A fitted model's guesses.

crystalline Hf₃Al/a-HfO₂ stack | ML-DFT-r2SCAN (remark: a learned potential made the glass; this method failed a lab check) | effective work function of the metal on the dielectric 3.6 eV
Be₃Mo/a-HfSiO₄ stack | ML-DFT-r2SCAN (remark: a learned potential made the glass; this method failed a lab check) | effective work function of the metal on the dielectric 4.0 eV
crystalline Pt₃TiC₄/a-HfSiO₄ stack | ML-DFT-r2SCAN (remark: a learned potential made the glass; this method failed a lab check) | effective work function of the metal on the dielectric 4.8 eV
Zr3Tl on amorphous HfO2 | ML-DFT-r2SCAN (remark: a learned potential made the glass; this method failed a lab check) | effective work function of the metal on the dielectric 3.5 eV
Nb₃Y/a-Al₂O₃ stack, interfacial oxygen 7 nm⁻² | ML-DFT-r2SCAN (remark: a learned potential made the glass; this method failed a lab check) | effective work function of the metal on the dielectric 3.4 eV
crystalline Ti₃NiC₄/a-Al₂O₃ stack | ML-DFT-r2SCAN (remark: a learned potential made the glass; this method failed a lab check) | effective work function of the metal on the dielectric 4.4 eV
Re₃Ir/a-Al₂O₃ stack | ML-DFT-r2SCAN (remark: a learned potential made the glass; this method failed a lab check) | effective work function of the metal on the dielectric 4.5 eV
Rh3Ir on amorphous ZrO2 | ML-DFT-r2SCAN (remark: a learned potential made the glass; this method failed a lab check) | effective work function of the metal on the dielectric 4.8 eV